At the ML-r2SCAN+U shifted to the HSE06 gap level, RaNi2Zr2O7 [Fmm2] shows a Abbe number of 33.1. According to ML-PBEsol, Ba2ZrNi6As7Ir [Pm] has a Young's modulus of 107 GPa. At the ML-r2SCAN level, Y3La4As4 [Immm] shows a reflectance (450 nm) of 35.4 %. At the ML-r2SCAN level, K2ThMo3O12 [C2/c] shows a universal anisotropy index of 0.80. At the ML-r2SCAN level, Sc2Ta4CoTe6C2S2 [P2/m] shows a size of the spin polarisation at Fermi level of 1.1 %. According to ML-r2SCAN, SrY3ScAl3Pt2 [P1] has a colour CIELAB (L*) of 77.4. According to ML-r2SCAN, V2TcOs [Pmmm] has a transverse sound speed of 3.45 km/s. According to ML-r2SCAN, Hf2Fe3B2W3Au [P-6m2] has a mean interband ε2 from 800 to 2500 nm of 46.9.